Output of a DFT surrogate

1L ZrS2 on a NiSi2(110) electrode; ML-r2SCAN+rVV10 with HSE06 band edges (remark: this method failed a lab check); n-type SBH 0.35 eV
Sc2Tc3Si (P63/mmc); ML-r²SCAN; formation enthalpy -0.56 eV/atom
junction between AlAs1−xPx (x = 0.3125) and AlAs1−xSbx (x = 0.625), coherently strained to (110)-oriented InP; ML-HSE06+SOC (remark: this method failed a lab check); conduction band offset E_c(AlAs0.375Sb0.625) − E_c(AlAs0.6875P0.3125) 0.27 eV
Ta-Co-Mo compound Ta5Co5Mo2 (C2/m, #12); ML-r²SCAN; formation enthalpy -0.07 eV/atom
junction between In0.3125Al0.6875As0.6875Sb0.3125 and MgS0.3125Se0.4375Te0.25, coherently strained to (001)-oriented GaAs; ML-HSE06+SOC (remark: this method failed a lab check); valence band offset E_v(In0.3125Al0.6875As0.6875Sb0.3125) − E_v(MgS0.3125Se0.4375Te0.25) 1.46 eV
Cu2SbTe2 (P63/mmc, #194), single Sb ↔ Te site swap, charge: 0; ML-r2SCAN+rVV10; formation energy of a pair of neighbouring anti-site defects 0.55 eV
niobium zirconium nitride (NbZrN2) (P3m1, #156), (01-11) facet; ML-r²SCAN; surface energy σ 1.71 J/m^2
junction between β-Al0.5In0.25Ga1.25O3 and β-(AlxGa1−x)2O3 (x = 0.625), coherently strained to (001)-oriented β-Ga2O3; an ML model of a dielectric-dependent hybrid+SOC (remark: this method failed a lab check); conduction band offset E_c(β-Al1.25Ga0.75O3) − E_c(β-Al0.5In0.25Ga1.25O3) 0.90 eV
MgSiO3 (Pbca), Al on Si's site; ML-HSE06 (remark: further charges may be stable); (−1/0) acceptor level above the valence band 1.31 eV
DyFe2B2 (Fddd), (111) surface; an ML model of the study of adsorption in HSE06+D4 (starting from r2SCAN's structures); HSE06-D4 E_ad of S -3.09 eV
SrGe on diamond(110); ML-r2SCAN with HSE06 band edges (remark: this method failed a lab check); n-type SBH 3.86 eV
indium tin fluoride (InSnF7) (Imma, #74); ML-HSE06; predicted band gap 5.98 eV